According to ML-r2SCAN+rVV10, the ZnAlPSe (101) surface (P2<sub>1</sub>, No. 4) has a VBM depth below vacuum of 5.90 eV.
At the ML-r2SCAN and r2SCAN+rVV10 level, Ba<sub>4</sub>SbAsO (I4mm, No. 107) shows a high-frequency relative permittivity of 7.69.
According to ML-r2SCAN+U, the PbBiO<sub>2</sub>Cl (101) surface (Pnma, No. 62) (from the bulk band edges) has a VBM depth below vacuum of 5.95 eV.
According to ML-r2SCAN+rVV10 with HSE06 band edges, the Sb (01-12)/1L-SnS junction (remark: this method failed a lab check) has a φ<sub>Bn</sub> of 1.06 eV.